Machine-learning estimates, not calculations

## Zr5Si3(0001)/Li3Sb(111) interface
surrogate r²SCAN+rVV10 results
remark: this method failed a lab check: work of separation
work of separation: 1.6 J/m²

## Fd-3m LuRh2(100) on I-4 ZnGa2S4(100)
surrogate r²SCAN+rVV10 results
remark: this method failed a lab check: work of separation
work of separation: 2.14 J/m²

## NdMg2(110)/Cs2PbCl6(110) interface
surrogate r²SCAN+rVV10 results
remark: this method failed a lab check: work of separation
work of separation: 2.18 J/m²

## Fm-3m SrCl2(111) on Pmmm KAuO2(010)
surrogate r²SCAN+rVV10 results
work of separation: 0.14 J/m²